ML-r2SCAN with hybrid band edges gives a-Al2Ti2O7 deposited on monolayer WS2 (remark: a learned potential made the glass; this method failed a lab check) a ΔE_c (Al2Ti2O7 relative to WS2) of 0.6 eV.

ML-r2SCAN with hybrid band edges gives a-Al2Si2O7 deposited on InGaP2 (remark: a learned potential made the glass; this method failed a lab check) a ΔE_c (Al2Si2O7 relative to InGaP2) of 3.3 eV.

ML-r2SCAN with hybrid band edges predicts that a-Nb0.8Mg0.2O1.6N0.4 deposited on 4H-SiC (remark: a learned potential made the glass; this method failed a lab check) has a ΔE_c (Nb0.8Mg0.2O1.6N0.4 relative to 4H-SiC) of -0.6 eV.

ML-r2SCAN with hybrid band edges predicts that a-BeO0.73N0.18 deposited on monolayer MoS2 (remark: a learned potential made the glass; this method failed a lab check) has a ΔE_c (Be1O0.73N0.18 relative to MoS2) of 3.7 eV.

ML-r2SCAN with hybrid band edges predicts that a-AlLuO3 deposited on Si (remark: a learned potential made the glass; this method failed a lab check) has a ΔE_c (AlLuO3 relative to Si) of 1.7 eV.

ML-r2SCAN with hybrid band edges gives a-LaScO3 deposited on monolayer WSe2 (remark: a learned potential made the glass; this method failed a lab check) a ΔE_c (LaScO3 relative to WSe2) of 2.9 eV.

ML-r2SCAN with hybrid band edges gives amorphous Sr0.8Hf0.2O1.2 on In2AsP (remark: a learned potential made the glass; this method failed a lab check) a ΔE_c (Sr0.8Hf0.2O1.2 relative to In2AsP) of 2.4 eV.

ML-r2SCAN with hybrid band edges gives a-In2O3 deposited on monolayer MoS2 (remark: a learned potential made the glass; this method failed a lab check) a ΔE_c (In2O3 relative to MoS2) of -0.9 eV.

ML-r2SCAN with hybrid band edges gives a-Ta0.7Hf0.3O2.35 deposited on monolayer MoTe2 (remark: a learned potential made the glass; this method failed a lab check) a ΔE_c (Ta0.7Hf0.3O2.35 relative to MoTe2) of 0.8 eV.

ML-r2SCAN with hybrid band edges gives amorphous Zr0.8Ge0.2O2 on InAs (remark: a learned potential made the glass; this method failed a lab check) a ΔE_c (Zr0.8Ge0.2O2 relative to InAs) of 3.0 eV.

ML-r2SCAN with hybrid band edges gives a-Ta2Ti2O9 deposited on InGaSb2 (remark: a learned potential made the glass; this method failed a lab check) a ΔE_c (Ta2Ti2O9 relative to InGaSb2) of 1.7 eV.

ML-r2SCAN with hybrid band edges gives a-Hf0.9Si0.1O2 deposited on 4H-SiC (remark: a learned potential made the glass; this method failed a lab check) a ΔE_c (Hf0.9Si0.1O2 relative to 4H-SiC) of 1.1 eV.

ML-r2SCAN with hybrid band edges predicts that a-Al0.7Nb0.3O1.8 deposited on InP (remark: a learned potential made the glass; this method failed a lab check) has a ΔE_c (Al0.7Nb0.3O1.8 relative to InP) of 2.1 eV.

ML-r2SCAN with hybrid band edges gives a-Y0.6Al0.4O1.5 deposited on GaAs (remark: a learned potential made the glass; this method failed a lab check) a ΔE_c (Y0.6Al0.4O1.5 relative to GaAs) of 2.0 eV.

ML-r2SCAN with hybrid band edges predicts that amorphous Hf1O1.71N0.19 on 3C-SiC (remark: a learned potential made the glass; this method failed a lab check) has a ΔE_c (Hf1O1.71N0.19 relative to 3C-SiC) of 2.2 eV.

ML-r2SCAN with hybrid band edges gives amorphous Er0.6Al0.4O1.5 on 4H-SiC (remark: a learned potential made the glass; this method failed a lab check; 4f levels left out) a ΔE_c (Er0.6Al0.4O1.5 relative to 4H-SiC) of 0.5 eV.

ML-r2SCAN with hybrid band edges predicts that a-Be0.8Si0.2O1.2 deposited on 4H-SiC (remark: a learned potential made the glass; this method failed a lab check) has a ΔE_c (Be0.8Si0.2O1.2 relative to 4H-SiC) of 2.2 eV.

ML-r2SCAN with hybrid band edges predicts that a-MgTiO3 deposited on GaN (remark: a learned potential made the glass; this method failed a lab check) has a ΔE_c (MgTiO3 relative to GaN) of 1.0 eV.

ML-r2SCAN with hybrid band edges predicts that a-Ti0.6La0.4O1.31N0.33 deposited on GaN (remark: a learned potential made the glass; this method failed a lab check) has a ΔE_c (Ti0.6La0.4O1.31N0.33 relative to GaN) of 0.9 eV.

ML-r2SCAN with hybrid band edges gives a-TaO2.14N0.24 deposited on Si (remark: a learned potential made the glass; this method failed a lab check) a ΔE_c (Ta1O2.14N0.24 relative to Si) of 0.5 eV.

ML-r2SCAN with hybrid band edges gives a-B0.6Hf0.4O1.7 deposited on 4H-SiC (remark: a learned potential made the glass; this method failed a lab check) a ΔE_c (B0.6Hf0.4O1.7 relative to 4H-SiC) of 1.8 eV.

ML-r2SCAN with hybrid band edges gives a-La0.9Y0.1O1.5 deposited on monolayer MoSe2 (remark: a learned potential made the glass; this method failed a lab check) a ΔE_c (La0.9Y0.1O1.5 relative to MoSe2) of 3.4 eV.

ML-r2SCAN with hybrid band edges predicts that a-Zn0.9Hf0.1O1.1 deposited on GaN (remark: a learned potential made the glass; this method failed a lab check) has a ΔE_c (Zn0.9Hf0.1O1.1 relative to GaN) of -0.4 eV.

ML-r2SCAN with hybrid band edges gives a-Tm0.6Ga0.4O1.5 deposited on 4H-SiC (remark: a learned potential made the glass; this method failed a lab check; 4f levels left out) a ΔE_c (Tm0.6Ga0.4O1.5 relative to 4H-SiC) of -0.2 eV.